Output of a DFT surrogate for materials that may not exist (not first-principles results):

- crystalline W3Al on amorphous ZrO2: ML-r2SCAN (remark: a learned potential made the glass; this method failed a lab check) effective work function 3.93 eV
- Hf$_{3}$Rh/a-ZrO$_{2}$ interface: ML-r2SCAN (remark: a learned potential made the glass; this method failed a lab check) effective work function 3.67 eV
- crystalline RuZrIr$_{2}$/a-ZrO$_{2}$ interface: ML-r2SCAN (remark: a learned potential made the glass; this method failed a lab check) effective work function 4.26 eV
- Al$_{3}$Ru/a-HfO$_{2}$ interface: ML-r2SCAN (remark: a learned potential made the glass; this method failed a lab check) effective work function 3.47 eV
- Ta$_{3}$Lu/a-Al$_{2}$O$_{3}$ interface: ML-r2SCAN (remark: a learned potential made the glass; this method failed a lab check) effective work function 3.52 eV
- crystalline Sc/a-ZrO$_{2}$ interface: ML-r2SCAN (remark: a learned potential made the glass; this method failed a lab check) effective work function 3.49 eV
- crystalline W$_{3}$Nb/a-Al$_{2}$O$_{3}$ interface, with 2 O/nm² at the interface: ML-r2SCAN (remark: a learned potential made the glass; this method failed a lab check) effective work function 4.24 eV
- largely disordered CdPt/a-HfSiO$_{4}$ interface, with 7 O/nm² at the interface: ML-r2SCAN (remark: a learned potential made the glass; this method failed a lab check) effective work function 5.76 eV
- largely disordered AlPt/a-Al$_{2}$O$_{3}$ interface, with 7 O/nm² at the interface: ML-r2SCAN (remark: a learned potential made the glass; this method failed a lab check) effective work function 4.72 eV
- Mg$_{3}$Ca/a-HfSiO$_{4}$ interface: ML-r2SCAN (remark: a learned potential made the glass; this method failed a lab check) effective work function 3.62 eV
- crystalline Ta$_{3}$V/a-ZrO$_{2}$ interface: ML-r2SCAN (remark: a learned potential made the glass; this method failed a lab check) effective work function 3.68 eV
- Ca$_{3}$La/a-ZrO$_{2}$ interface: ML-r2SCAN (remark: a learned potential made the glass; this method failed a lab check) effective work function 3.55 eV
- MnV on amorphous HfO2: ML-r2SCAN (remark: a learned potential made the glass; this method failed a lab check) effective work function 3.88 eV
- crystalline ZrC on amorphous ZrO2: ML-r2SCAN (remark: a learned potential made the glass; this method failed a lab check) effective work function 4.39 eV
- Bi3Pt on amorphous ZrO2 with 4.5 O/nm² between them: ML-r2SCAN (remark: a learned potential made the glass; this method failed a lab check) effective work function 4.87 eV
- largely disordered LaMo/a-HfO$_{2}$ interface, with 4.5 O/nm² at the interface: ML-r2SCAN (remark: a learned potential made the glass; this method failed a lab check) effective work function 3.29 eV
- Mg$_{3}$Sr/a-HfSiO$_{4}$ interface, with 2 O/nm² at the interface: ML-r2SCAN (remark: a learned potential made the glass; this method failed a lab check) effective work function 3.67 eV
- AlTl/a-ZrO$_{2}$ interface: ML-r2SCAN (remark: a learned potential made the glass; this method failed a lab check) effective work function 3.65 eV
- crystalline Ta$_{3}$HfN$_{4}$/a-ZrO$_{2}$ interface, with 2 O/nm² at the interface: ML-r2SCAN (remark: a learned potential made the glass; this method failed a lab check) effective work function 4.16 eV
- crystalline ScZr/a-ZrO$_{2}$ interface: ML-r2SCAN (remark: a learned potential made the glass; this method failed a lab check) effective work function 3.51 eV
- AuGa on amorphous ZrO2 with 4.5 O/nm² between them: ML-r2SCAN (remark: a learned potential made the glass; this method failed a lab check) effective work function 4.65 eV
- crystalline NbTa on amorphous HfO2 with 2 O/nm² between them: ML-r2SCAN (remark: a learned potential made the glass; this method failed a lab check) effective work function 3.80 eV
- Hf$_{3}$Sr/a-Al$_{2}$O$_{3}$ interface: ML-r2SCAN (remark: a learned potential made the glass; this method failed a lab check) effective work function 3.24 eV
- Lu$_{3}$Nb/a-Al$_{2}$O$_{3}$ interface: ML-r2SCAN (remark: a learned potential made the glass; this method failed a lab check) effective work function 3.39 eV
- MoNi on amorphous HfO2 with 7 O/nm² between them: ML-r2SCAN (remark: a learned potential made the glass; this method failed a lab check) effective work function 4.98 eV
- AlAu/a-ZrO$_{2}$ interface: ML-r2SCAN (remark: a learned potential made the glass; this method failed a lab check) effective work function 3.82 eV
- Ta3Ca on amorphous ZrO2 with 7 O/nm² between them: ML-r2SCAN (remark: a learned potential made the glass; this method failed a lab check) effective work function 3.52 eV
- Be$_{3}$Os/a-Al$_{2}$O$_{3}$ interface: ML-r2SCAN (remark: a learned potential made the glass; this method failed a lab check) effective work function 3.73 eV
- IrRh/a-ZrO$_{2}$ interface: ML-r2SCAN (remark: a learned potential made the glass; this method failed a lab check) effective work function 4.81 eV
- crystalline Ru3Ti on amorphous HfO2 with 2 O/nm² between them: ML-r2SCAN (remark: a learned potential made the glass; this method failed a lab check) effective work function 4.34 eV
- Al$_{3}$Mo/a-ZrO$_{2}$ interface: ML-r2SCAN (remark: a learned potential made the glass; this method failed a lab check) effective work function 3.68 eV
- largely disordered Be$_{3}$Pt/a-ZrO$_{2}$ interface: ML-r2SCAN (remark: a learned potential made the glass; this method failed a lab check) effective work function 3.85 eV